La6Al4Cu4Ni6Au5 (space group Cmmm, #65); ML-r²SCAN; ρλ along the most favorable axis: 14.4 ×10⁻¹⁶ Ω m²
MgAgAu14 (space group R-3m, #166); ML-r²SCAN; ρλ along the most favorable axis: 10.2 ×10⁻¹⁶ Ω m²
Zr7Al4V9InPd (space group I4/mcm, #140); ML-r²SCAN; ρλ along the most favorable axis: 23.1 ×10⁻¹⁶ Ω m²
Ca10Al8Zn12Pd5Au15 (space group P-4m2, #115); ML-r²SCAN; ρλ along the most favorable axis: 12.5 ×10⁻¹⁶ Ω m²
Ta3Ru5 (space group Cmmm); ML-r²SCAN; ρλ along the most favorable axis: 11.0 ×10⁻¹⁶ Ω m²
CaHfAg10 (space group Pmmm, #47); ML-r²SCAN; ρλ along the most favorable axis: 9.7 ×10⁻¹⁶ Ω m²
CsKCu5Po16As5 (space group Cmc21); ML-r2SCAN+rVV10; ρλ along the most favorable axis: 46.0 ×10⁻¹⁶ Ω m²
Ca2NiAl4Ge3 (space group P-4m2, #115); ML-r²SCAN; ρλ along the most favorable axis: 17.8 ×10⁻¹⁶ Ω m²
Nb3PtN (space group Cmcm, #63); ML-r²SCAN; ρλ along the most favorable axis: 11.7 ×10⁻¹⁶ Ω m²
TaNbSi (space group P4/mbm, #127); ML-r²SCAN; ρλ along the most favorable axis: 17.2 ×10⁻¹⁶ Ω m²
La3Pd7Si4 (space group C2/m, #12); ML-r²SCAN; ρλ along the most favorable axis: 18.1 ×10⁻¹⁶ Ω m²
Ta20N3O9 (space group P4/mmm, #123); ML-r²SCAN; ρλ along the most favorable axis: 15.1 ×10⁻¹⁶ Ω m²
PaMo4 (space group I4/mmm); ML-r²SCAN; ρλ along the most favorable axis: 8.5 ×10⁻¹⁶ Ω m²
Nb2RuC (space group P63/mmc); ML-r²SCAN; ρλ along the most favorable axis: 8.7 ×10⁻¹⁶ Ω m²
HfLa4Pt5 (space group P4/mmm); ML-r²SCAN; ρλ along the most favorable axis: 10.4 ×10⁻¹⁶ Ω m²
Y2Cu6Ca (space group P-3m1, #164); ML-r²SCAN; ρλ along the most favorable axis: 12.8 ×10⁻¹⁶ Ω m²
TbHf6FeBi2Sb (space group P4/mmm, #123); ML-r2SCAN+rVV10; ρλ along the most favorable axis: 15.0 ×10⁻¹⁶ Ω m²
Sr5Mg5In12Ga8Ni10 (space group P3m1, #156); ML-r²SCAN; ρλ along the most favorable axis: 15.4 ×10⁻¹⁶ Ω m²
Zr3Zn4Se (space group I4/mcm, #140); ML-r²SCAN; ρλ along the most favorable axis: 17.9 ×10⁻¹⁶ Ω m²
Ag3Ca (space group Pmmn); ML-r²SCAN; ρλ along the most favorable axis: 11.5 ×10⁻¹⁶ Ω m²
Zr2ZnGa6 (space group Immm, #71); ML-r²SCAN; ρλ along the most favorable axis: 15.9 ×10⁻¹⁶ Ω m²
SeThIrPt (space group Pmmm); ML-r²SCAN; ρλ along the most favorable axis: 16.2 ×10⁻¹⁶ Ω m²
RuPtAl (space group P6_3/mmc, #194); ML-r²SCAN; ρλ along the most favorable axis: 8.4 ×10⁻¹⁶ Ω m²
Sc2Zn4Pd2B (space group I4/mmm, #139); ML-r²SCAN; ρλ along the most favorable axis: 12.4 ×10⁻¹⁶ Ω m²